Machine-learning estimates, not calculations

Task: estimate the ML-r2SCAN+rVV10 result for orthorhombic Nb2B3(010)/cubic LaZn(110).
Answer: work of separation 3.14 J/m^2

Task: estimate the ML-r2SCAN+rVV10 result for P4/mbm YB4(100) on R-3c Al2O3(0001) (remark: this method failed a lab check: work of separation).
Answer: work of separation 2.51 J/m^2

Task: estimate the ML-r2SCAN+rVV10 result for orthorhombic LaRh(010)/hexagonal MnBi(10-10).
Answer: work of separation 1.51 J/m^2

Q: What does ML-r2SCAN+rVV10 give for R-3m PdCoO2(01-12) on Pm-3m NbRh3(111)?
A: The work of separation is 2.92 J/m^2.

Task: estimate the ML-r2SCAN+rVV10 result for cubic ThSe(100)/SiC(100) (F-43m) (remark: this method failed a lab check: work of separation).
Answer: work of separation 3.9 J/m^2

Q: What does ML-r2SCAN+rVV10 give for tetragonal Ta4N5(100)/hexagonal Ti(10-10)?
A: The work of separation is 4.67 J/m^2.

Q: What does ML-r2SCAN+rVV10 give for I41md NbP(103) on Pca21 ZrO2(110) (remark: this method failed a lab check: work of separation)?
A: The work of separation is 1.46 J/m^2.

Task: estimate the ML-r2SCAN+rVV10 result for monoclinic ZrSe3(001)/cubic GaSb(110).
Answer: work of separation 0.24 J/m^2

Q: What does ML-r2SCAN+rVV10 give for Pmmn Cu3Ge(100) on Im-3m Cr(110)?
A: The work of separation is 3.32 J/m^2.

Task: estimate the ML-r2SCAN+rVV10 result for cubic Mg3NF3(100)/tetragonal ZnAl2Te4(100).
Answer: work of separation 0.23 J/m^2

Task: estimate the ML-r2SCAN+rVV10 result for tetragonal Pd4Se(110)/trigonal Si3N4(10-10) (remark: this method failed a lab check: work of separation).
Answer: work of separation 2.77 J/m^2

Task: estimate the ML-r2SCAN+rVV10 result for P4/mbm Nb3B2(100) on I4/m Ta4N5(100).
Answer: work of separation 3.23 J/m^2

Q: What does ML-r2SCAN+rVV10 give for tetragonal Mo5Si3(110)/rhombohedral RbHoO2(10-14) (remark: this method failed a lab check: work of separation)?
A: The work of separation is 1.33 J/m^2.

Q: What does ML-r2SCAN+rVV10 give for hexagonal MoC(11-20)/hexagonal MoS2(0001) (remark: this method failed a lab check: work of separation)?
A: The work of separation is 1.02 J/m^2.

Q: What does ML-r2SCAN+rVV10 give for cubic TiCoSb(110)/cubic MgO(100)?
A: The work of separation is 0.86 J/m^2.

Q: What does ML-r2SCAN+rVV10 give for cubic PrPt2(110)/orthorhombic Ca3AsN(100) (remark: this method failed a lab check: work of separation)?
A: The work of separation is 1.92 J/m^2.